ML estimates for materials that may not exist (not calculations):

* In7Se10 (R32): ML-DFT (r2SCAN) electron-polaron binding energy Eb 14 meV
* ZnPdUO6 (P-31c): ML-DFT (r2SCAN) electron-polaron binding energy Eb 207 meV
* Sc3SbO3 (C2/m): ML-DFT (r2SCAN) electron-polaron binding energy Eb 101 meV
* ScSiGeBiO7 (Fd-3m): ML-DFT (r2SCAN) electron-polaron binding energy Eb 208 meV
* PbYBi3Si3O13 (P6_3): ML-DFT (r2SCAN) electron-polaron binding energy Eb 218 meV
* Ca3Cd2Ge6Au2S18 (Pm): ML-DFT (r2SCAN) electron-polaron binding energy Eb 44 meV
* K2RbInP2 (Ibam): ML-r²SCAN+rVV10 and r²SCAN electron-polaron binding energy Eb 24 meV
* Na3BeGaSi2O8 (P21212): ML-DFT (r2SCAN) electron-polaron binding energy Eb 171 meV
* CdAsSi (I2_12_12_1): ML-DFT (r2SCAN) electron-polaron binding energy Eb 5 meV
* Li6Pa4AgSb3O21 (R-3): ML-DFT (r2SCAN) electron-polaron binding energy Eb 333 meV
* Cd(OCs)2 (Cm): ML-DFT (r2SCAN) electron-polaron binding energy Eb 81 meV
* Na5Tb4Ge4O16F (I-4): ML-DFT (r2SCAN) electron-polaron binding energy Eb 146 meV
* TmSbO3 (R-3): ML-r²SCAN+rVV10 and r²SCAN electron-polaron binding energy Eb 165 meV
* LaYV2O8 (I-4m2): ML-DFT (r2SCAN) electron-polaron binding energy Eb 189 meV
* SrLu2O4 (Cmcm): ML-DFT (r2SCAN) electron-polaron binding energy Eb 155 meV
* La6AsH3S3N4 (Pnma): ML-DFT (r2SCAN) electron-polaron binding energy Eb 106 meV